MnSi2O6 (Pbcn) by ML-r2SCAN+U -> vibrational Helmholtz energy A_vib at 600 K 32 meV/atom